Task: estimate the ML-PBEsol result for W5V3Co2Sc2B8C4 (space group Cmm2).
Answer: formation energy -0.58 eV per atom

Q: What does ML-r2SCAN+rVV10 with HSE06 band edges give for the tetragonal BaWO4 (001)/tetragonal Zr3GeO8 (001) heterojunction?
A: The valence offset (film less substrate) is -0.35 eV.

Q: What does ML-r2SCAN and r2SCAN+rVV10 give for Ca4SrSe5 (space group P-3)?
A: The static dielectric constant is 10.8.

Task: estimate the ML-r²SCAN result for amorphous Lu52Al33P15 oxide (remark: a learned potential made the glass).
Answer: static dielectric constant 10.8

Q: What does ML-r2SCAN+rVV10 give for Ruddlesden–Popper Hf2Ba3S7 (space group I4/mmm)?
A: The mean electron effective mass is 0.29 electron masses.

Q: What does ML-r2SCAN and r2SCAN+rVV10 give for V3HfBa2Se6S (space group P2_13)?
A: The static dielectric constant is 15.7.

Task: estimate the ML-r²SCAN result for a stack with a mixed oxide of boron (75%) and magnesium (25%) between amorphous SiO2 and amorphous HfO2 (remark: a learned potential made the glass; this method failed a lab check; the HfO2 is largely crystalline).
Answer: threshold shift -0.269 V

Q: What does ML-r²SCAN give for RhNaS2 (space group R-3m)?
A: The bulk modulus is 72 GPa.

Q: What does ML-r²SCAN give for a stack with a mixed oxide of beryllium (75%) and niobium (25%) between amorphous SiO2 and amorphous HfO2 (remark: a learned potential made the glass; this method failed a lab check; the HfO2 is largely crystalline)?
A: The threshold shift is 0.086 V.

Q: What does ML-r²SCAN give for the (112) surface of Ir6Ni3Sc2Mg (space group I-4m2)?
A: The surface energy is 2.21 J/m².

Q: What does ML-r²SCAN give for the (10-10) surface of ZrCu3O5 (space group P6_3/mmc)?
A: The surface energy is 0.67 J/m².

Q: What does ML-PBEsol give for Ru2Nb4Mg2SnC4 (space group P-6m2)?
A: The estimated band gap is 0.00 eV.

Task: estimate the ML-r2SCAN+rVV10 result for the (0001) surface of Au6NaKS4 (space group R-3m).
Answer: ionization potential 4.24 eV

Q: What does ML-r2SCAN+rVV10 give for melt-quenched amorphous As0.08Te0.55Se0.37 (remark: a learned potential made the glass)?
A: The density is 5.22 g/cm³.

Task: estimate the ML-r2SCAN+rVV10 result for the (111) surface of Cr2Se2Po (space group P-1).
Answer: surface energy 0.62 J/m²

Q: What does ML-PBEsol + SOC give for Ag7Mg (space group Fm-3m)?
A: The resistivity at 300 K is 2.85 μΩ cm.